Estimated by a model fitted to DFT

When ZrMo₂(110) on top of NiS(11-20) is calculated with surrogate r2SCAN+rVV10, the work of separation (WoS) is 3.8 J/m².
We ran surrogate r2SCAN+rVV10 on Zr(10-11) on top of LaSn₃(111) and found that its work of separation (WoS) is 2.6 J/m².
When Fm-3m PbSe(111) on F-43m AlSb(111)A is calculated with surrogate r2SCAN+rVV10, the work of separation (WoS) is 1.1 J/m².
When NbAs(103) on top of Ba₄As₂O(001) is calculated with surrogate r2SCAN+rVV10 (remark: this method failed a lab check: work of separation), the work of separation (WoS) is 0.8 J/m².
When Li(100) on top of Rh(100) is calculated with surrogate r2SCAN+rVV10, the work of separation (WoS) is 3.3 J/m².
We ran surrogate r2SCAN+rVV10 on NiAl(110) on TiSi2(001) (C49 structure) (remark: this method has passed no lab check, and failed one on pairs that react) and found that its interfacial cleavage energy is 2.8 J/m².
When InF₃(0001) on top of TeO₃(10-11) is calculated with surrogate r2SCAN+rVV10, the work of separation (WoS) is 1 J/m².
When Sb(0001) bonded to N-ended Ti₃AlN(001) is calculated with surrogate r2SCAN+rVV10 (remark: this method has passed no lab check, and failed one on pairs that react), the interfacial cleavage energy is 1.9 J/m².
We ran surrogate r2SCAN+rVV10 on Hf(0001) on top of Ir₃Ge₇(100) and found that its work of separation (WoS) is 3.7 J/m².
We ran surrogate r2SCAN+rVV10 on RuB₂(110) on top of Zr₅Te₄(100) and found that its work of separation (WoS) is 1.6 J/m².
We ran surrogate r2SCAN+rVV10 on FeAs₂(001) on top of TiO₂(101) (I4₁/amd) and found that its work of separation (WoS) is 0.9 J/m².
When RbCaF₃(100) on top of CaS(100) is calculated with surrogate r2SCAN+rVV10, the work of separation (WoS) is 0.6 J/m².
We ran surrogate r2SCAN+rVV10 on La(111) on C-ended W2C(110) (ζ-Fe2N structure) (remark: this method has passed no lab check, and failed one on pairs that react) and found that its interfacial cleavage energy is 3.4 J/m².
We ran surrogate r2SCAN+rVV10 on TaSb₂(20-1) on top of Ca(100) and found that its work of separation (WoS) is 1.9 J/m².
When Ti₃O(0001) on top of Ho₂O₂Se(0001) is calculated with surrogate r2SCAN+rVV10 (remark: this method failed a lab check: work of separation), the work of separation (WoS) is 2.7 J/m².
When Ti₃AlC(100) on top of Ir₃Ge₇(110) is calculated with surrogate r2SCAN+rVV10, the work of separation (WoS) is 2.9 J/m².
We ran surrogate r2SCAN+rVV10 on Pd₂B(010) on top of cubic GaN(110) (remark: this method failed a lab check: work of separation) and found that its work of separation (WoS) is 2.5 J/m².
We ran surrogate r2SCAN+rVV10 on R-3m LiPb(01-12) on I23 Bi12SiO20(110) (remark: this method failed a lab check: work of separation) and found that its work of separation (WoS) is 1 J/m².
We ran surrogate r2SCAN+rVV10 on V₃Ge(100) on top of Ta(100) and found that its work of separation (WoS) is 4.9 J/m².
We ran surrogate r2SCAN+rVV10 on Sr₂Ge(001) on top of Rb₂HgO₂(101) and found that its work of separation (WoS) is 0.8 J/m².
When AlB2-type YSi₂(11-20) on top of CrI₃(0001) is calculated with surrogate r2SCAN+rVV10 (remark: this method failed a lab check: work of separation), the work of separation (WoS) is 0.6 J/m².
When TiN(100) on top of NdMg₂(110) is calculated with surrogate r2SCAN+rVV10, the work of separation (WoS) is 1.6 J/m².
We ran surrogate r2SCAN+rVV10 on CdSiAs₂(101) on top of SrF₂(110) and found that its work of separation (WoS) is 0.3 J/m².
We ran surrogate r2SCAN+rVV10 on NiSb(10-10) on top of CuBS₂(101) (remark: this method failed a lab check: work of separation) and found that its work of separation (WoS) is 1.1 J/m².
We ran surrogate r2SCAN+rVV10 on RuTe₂(110) on top of PbSe(110) and found that its work of separation (WoS) is 0.8 J/m².
When La₂O₂S(01-11) on top of CaZn₂As₂(10-11) is calculated with surrogate r2SCAN+rVV10, the work of separation (WoS) is 1.2 J/m².
When V(110) bonded to InTaO₄(−111) is calculated with surrogate r2SCAN+rVV10 (remark: this method failed a lab check: a work of adhesion's change between two substrates), the interfacial cleavage energy is 3.1 J/m².
When Cu(100) on top of BaAg₂(011) is calculated with surrogate r2SCAN+rVV10, the work of separation (WoS) is 1.9 J/m².
When I-42m Cu2CdSnS4(001) on Cm InGa3N4(010) [wurtzite (11-20)] is calculated with surrogate r2SCAN+rVV10, the work of separation (WoS) is 1.1 J/m².
We ran surrogate r2SCAN+rVV10 on P42/mnm MgTa2O6(100) on Fm-3m NaF(100) and found that its work of separation (WoS) is 0.3 J/m².
When B₆O(10-11) on top of SnSe(010) (Cmcm) is calculated with surrogate r2SCAN+rVV10, the work of separation (WoS) is 1.7 J/m².
When TiB₂(0001) on top of CoSn₂(101) is calculated with surrogate r2SCAN+rVV10, the work of separation (WoS) is 3.6 J/m².